Predictions of a model fitted to DFT for real and hypothetical materials:

formula; symmetry; theory; reflectance (650 nm) [%]
BaPtBi; Pnma, no. 62; ML-r²SCAN; 43
Sr3Ir2Si2; Immm, no. 71; ML-r²SCAN; 47
YPdAl4; Cmcm, no. 63; ML-r²SCAN; 59
La3Hf2Cu12Ag9; P-3m1, no. 164; ML-r²SCAN; 67
Sr3Rh4Ga2; C2/m; ML-r²SCAN; 51
Sc24In9Ni12Pt; Pmma, no. 51; ML-r²SCAN; 51
SrRh2Te2; I4/mmm, no. 139; ML-r²SCAN; 46
Ca2Cu4AgGa3; C2/m, no. 12; ML-r²SCAN; 77
Sr2Pt3Zn4Al; P-4m2, no. 115; ML-r²SCAN; 66
SrGa6Bi; Cmmm, no. 65; ML-r²SCAN; 75
Ag3SbSe4; P-43m, no. 215; ML-r2SCAN+rVV10; 22
La4MgIn12; Im-3m, no. 229; ML-r²SCAN; 71
O7Mo5; Cmmm, no. 65; ML-r²SCAN; 39
Ce2ThC2S; P-6, no. 174; ML-r²SCAN; 35
Ti2CrGe6; Imm2; ML-r²SCAN; 56
Mg2Si4In3; Cmce, no. 64; ML-r²SCAN; 70